Machine-learning estimates, not calculations

We ran ML-estimated r²SCAN+rVV10 on I4/mmm NbPd3(112) on Cmcm Hf3AlN(001) and found that its work of separation is 3.82 J/m². We ran ML-estimated r²SCAN+rVV10 on the Y3Ge4(001)/TiAlN2(001) [rock salt (100)] interface and found that its work of separation is 1.47 J/m². When I4/mcm CuAl2(211) on Pm-3m ScPt3(111) is calculated with ML-estimated r²SCAN+rVV10, the work of separation is 3.77 J/m². We ran ML-estimated r²SCAN+rVV10 on Pm-3m LaCd(111) on P63/mmc Lu(0001) and found that its work of separation is 2.18 J/m². When the CoPt(100)/ThIr5(10-10) interface is calculated with ML-estimated r²SCAN+rVV10, the work of separation is 4.1 J/m². We ran ML-estimated r²SCAN+rVV10 on the MoB(001)/NiSi(111) interface and found that its work of separation is 3.58 J/m². We ran ML-estimated r²SCAN+rVV10 on P4/mbm V3B2(100) on Fddd TiSi2(111) and found that its work of separation is 4.52 J/m². We ran ML-estimated r²SCAN+rVV10 on a Tl(0001) coating on Mg-terminated MgB2(0001) (remark: this method has passed no lab check, and failed one on pairs that react) and found that its work of separation is 1.3 J/m². We ran ML-estimated r²SCAN+rVV10 on CuAu(101) on WO2(111) (tugarinovite structure) (remark: this method has passed no lab check, and failed one on pairs that react) and found that its work of separation is 1.95 J/m². When CoAl(110) on W2C(111) (ζ-Fe2N structure) is calculated with ML-estimated r²SCAN+rVV10 (remark: this method has passed no lab check, and failed one on pairs that react), the work of separation is 3.53 J/m². We ran ML-estimated r²SCAN+rVV10 on the V3S(100)/NaF(100) interface (remark: this method failed a lab check: work of separation) and found that its work of separation is 0.92 J/m². When the Pt3Si(11-1)/Sr(0001) interface is calculated with ML-estimated r²SCAN+rVV10, the work of separation is 2.96 J/m². We ran ML-estimated r²SCAN+rVV10 on the IrGe4(0001)/K3Bi(10-10) interface (remark: this method failed a lab check: work of separation) and found that its work of separation is 1.03 J/m². We ran ML-estimated r²SCAN+rVV10 on the VIr3(100)/Cu2ZnGeTe4(001) interface (remark: this method failed a lab check: work of separation) and found that its work of separation is 3.48 J/m². We ran ML-estimated r²SCAN+rVV10 on the Bi4Se3(0001)/Ni2Ge(101) interface and found that its work of separation is 1.25 J/m². We ran ML-estimated r²SCAN+rVV10 on the CaSe(100)/Sb2Se3(101) interface and found that its work of separation is 0.35 J/m².